Surrogate-model predictions

crystal, method, remark, work of separation [J/m²]
Pnma Ni2Ge(101) on P63/mmc Er(0001), estimated r²SCAN+rVV10, -, 3.58
P63/mmc Sr(0001) deposited on P63/mmc MnAs(10-11), estimated r²SCAN+rVV10, -, 1.88
Cmcm YGe3(010) deposited on F-43m BeTe(100), estimated r²SCAN+rVV10, this method failed a lab check: work of separation, 1.97
P63/mmc Cd(0001) deposited on Fd-3m Ge(111), estimated r²SCAN+rVV10, this method failed a lab check: work of separation, 1.36